Predictions of a model fitted to DFT for materials that may not exist (not calculations).

[ML-r2SCAN+U] orthorhombic NaCaCrO4 (space group #62): predicted gap slope with log volume = 0.13 eV